{"compound": "amorphous Si50Mg21Ti20Sr9 oxynitride with 44% N", "method": "ML-r2SCAN", "remark": "a learned potential made the glass", "ε_s": 11.6}
{"compound": "glassy (GeO2)0.746(HfO2)0.218(Al2O3)0.036", "method": "ML-r2SCAN", "remark": "a learned potential made the glass", "ε_s": 8.4}
{"compound": "glassy (SnO2)0.632(In2O3)0.111(SiO2)0.199(Y2O3)0.058", "method": "ML-r2SCAN", "remark": "a learned potential made the glass", "ε_s": 13.4}
{"compound": "glassy (CaO)0.465(SiO2)0.372(Al2O3)0.163", "method": "ML-r2SCAN", "remark": "a learned potential made the glass", "ε_s": 8.7}
{"compound": "glassy Ge8Sb16S76", "method": "ML-r2SCAN", "remark": "a learned potential made the glass", "ε_s": 9.9}
{"compound": "amorphous 57SiO₂-43BaO (mol%)", "method": "ML-r2SCAN", "remark": "a learned potential made the glass", "ε_s": 9.7}
{"compound": "glassy (ZrO2)0.422(Y2O3)0.205(HfO2)0.373", "method": "ML-r2SCAN", "remark": "a learned potential made the glass", "ε_s": 21.1}
{"compound": "glassy Hf12Ge41As47", "method": "ML-r2SCAN", "remark": "a learned potential made the glass", "ε_s": 21.3}
{"compound": "glassy (TeO2)0.844(Bi2O3)0.156", "method": "ML-r2SCAN", "remark": "a learned potential made the glass", "ε_s": 24.2}
{"compound": "amorphous In53As39Zr8 oxide", "method": "ML-r2SCAN", "remark": "a learned potential made the glass", "ε_s": 13.6}
{"compound": "glassy (SnO2)0.71(Al2O3)0.187(In2O3)0.103", "method": "ML-r2SCAN", "remark": "a learned potential made the glass", "ε_s": 13.4}
{"compound": "glassy Si0.69Al0.31O1.388N0.305", "method": "ML-r2SCAN", "remark": "a learned potential made the glass", "ε_s": 5.76}
{"compound": "glassy Si0.56Al0.34Zr0.1O0.732N0.732", "method": "ML-r2SCAN", "remark": "a learned potential made the glass", "ε_s": 9.3}
{"compound": "glassy Hf0.82Si0.18O1.479N0.347", "method": "ML-r2SCAN", "remark": "a learned potential made the glass", "ε_s": 17.8}
{"compound": "amorphous Fe59H22Ti19 at 2.744 g/cm³", "method": "ML-r2SCAN", "remark": "a learned potential made the glass", "ε_s": 14.8}
{"compound": "glassy Sn53Ge19Sb28", "method": "ML-r2SCAN", "remark": "a learned potential made the glass", "ε_s": 29.4}